crystal & space group & functional & 589 nm birefringence \\
\hline
Cs$_{2}$AlSb$_{2}$ & P$\bar{1}$, No. 2 & ML-r2SCAN+rVV10 shifted to the HSE06 gap & 1.12 \\
CsPF6 & Cm & ML-r2SCAN shifted to the HSE06 gap & 0.0047 \\
SP$_{4}$O$_{12}$ & C2/m, No. 12 & ML-r2SCAN+U shifted to the HSE06 gap & 0.084 \\
FrYO$_{2}$ & I$\bar{4}$2d, No. 122 & ML-r2SCAN shifted to the HSE06 gap & 0.0141 \\
Se$_{14}$H$_{11}$Br$_{2}$F$_{3}$O$_{2}$ & P$\bar{1}$, No. 2 & ML-r2SCAN+rVV10 shifted to the HSE06 gap & 0.58 \\
Ba3Mg2ZnGaH10F7 & Pna21 & ML-r2SCAN shifted to the HSE06 gap & 0.030 \\
LiTlCd2F8 & Cmmm & ML-r2SCAN+U shifted to the HSE06 gap & 0.052 \\
YBSe$_{3}$ & Cmc2$_{1}$, No. 36 & ML-r2SCAN+rVV10 shifted to the HSE06 gap & 0.26 \\
Cs$_{8}$Ba$_{3}$Fe$_{9}$Cl$_{32}$ & Pmn2$_{1}$, No. 31 & ML-r2SCAN+rVV10 shifted to the HSE06 gap & 0.0138 \\
Li$_{2}$ZnMn$_{3}$O$_{8}$ & R$\bar{3}$m, No. 166 & ML-r2SCAN+U shifted to the HSE06 gap & 0.143 \\
ScWN3 & R3c & ML-r2SCAN shifted to the HSE06 gap & 0.46 \\
Ca$_{2}$V$_{3}$Ir$_{3}$O$_{14}$ & Pnma, No. 62 & ML-r2SCAN+U shifted to the HSE06 gap & 0.38 \\
Ba$_{2}$(YO$_{3}$)Cl & P$\bar{3}$m1, No. 164 & ML-r2SCAN shifted to the HSE06 gap & 0.0202 \\
Ba$_{3}$Sc$_{2}$O$_{5}$Cl$_{2}$ & I4/mmm, No. 139 & ML-r2SCAN shifted to the HSE06 gap & 0.0126 \\
Cs$_{2}$Ta$_{4}$AlBSe$_{2}$S$_{12}$ & P$\bar{1}$, No. 2 & ML-r2SCAN+rVV10 shifted to the HSE06 gap & 0.42 \\
LaAlSe$_{3}$ & Cmc2$_{1}$, No. 36 & ML-r2SCAN+rVV10 shifted to the HSE06 gap & 0.115 \\